To the reader: each result here is what a machine-learned model estimates the named functional would give, not a calculation or measurement. Some random noise has been added.

Property: relaxed work of separation; system: rock salt-type lithium chloride (110) coated with platinum (111), with Mg at an areal density of 4.1 nm^-2 at the boundary (remark: this method failed a lab check: a work of adhesion's change between two substrates); surrogate r²SCAN+rVV10 value: about 1.4 J m-2.
Checked the surrogate HSE06 pairing energy (energy cost of separating the pair) for neutral defects for vanadium at an interstitial site paired with calcium at the yttrium position in C-type yttrium(III) oxide and got 4.86 eV.
Density functional theory with surrogate r²SCAN puts the segregation energy (minimum dopant energy over interface sites minus its energy within the semiconductor) for Hf₃Ge₂ (U3Si2 type) on silicon (001) with Te on a host lattice site at the interface (remark: an idealized interface) at -1.86 eV.
We consider the ruthenium (0001)/indium oxide (0001) (corundum type) interface with 0.77 ML of O (remark: not checked against measurements), for which the surrogate r²SCAN film-substrate work of separation (including relaxation, with the impurity remaining on the surface where it is more stable) is 0.3 J m-2.
